Surrogate-model predictions for known or invented materials (not first-principles results).

1. YInS2 in R-3m: ML-r2SCAN+rVV10 highest zone-center longitudinal optical phonon frequency 314 cm-1
2. Al2ZnSe2S2 in Pm, #6: ML-r2SCAN+rVV10 highest zone-center longitudinal optical phonon frequency 507 cm-1
3. VLiOF3 in P21, #4: ML-r2SCAN+U highest zone-center longitudinal optical phonon frequency 960 cm-1
4. PdMnY2O6 in P21/c, #14: ML-r2SCAN+U highest zone-center longitudinal optical phonon frequency 629 cm-1
5. BaFe2O4 in P63: ML-DFT (r2SCAN) highest zone-center longitudinal optical phonon frequency 783 cm-1
6. K2Ga2SiSe6 in Fdd2: ML-DFT (r2SCAN) highest zone-center longitudinal optical phonon frequency 442 cm-1
7. K2RhF6 (potassium hexafluororhodate(IV)) in P-3m1, #164: ML-DFT (r2SCAN) highest zone-center longitudinal optical phonon frequency 631 cm-1
8. Sc3BSe6 in C2/m: ML-r2SCAN+rVV10 highest zone-center longitudinal optical phonon frequency 645 cm-1
9. ScLu3S6 in P21/m: ML-DFT (r2SCAN) highest zone-center longitudinal optical phonon frequency 365 cm-1
10. NiCdTeSeO6 in C2/c, #15: ML-r2SCAN+U highest zone-center longitudinal optical phonon frequency 826 cm-1
11. TaTl7B15As7O46 in Pna21: ML-DFT (r2SCAN) highest zone-center longitudinal optical phonon frequency 1451 cm-1
12. ordered MgTe0.5S0.5 in R3m, #160: ML-r2SCAN+rVV10 highest zone-center longitudinal optical phonon frequency 381 cm-1
13. Co2CaO4 in I41/a, #88: ML-r2SCAN+U highest zone-center longitudinal optical phonon frequency 691 cm-1
14. LaSCl (lanthanum sulfochloride) in Pnma, #62: ML-r2SCAN+rVV10 highest zone-center longitudinal optical phonon frequency 319 cm-1
15. Co2CrV3YO11 in R3m, #160: ML-r2SCAN+U highest zone-center longitudinal optical phonon frequency 802 cm-1
16. Ca8P5I in C2/c, #15: ML-DFT (r2SCAN) highest zone-center longitudinal optical phonon frequency 342 cm-1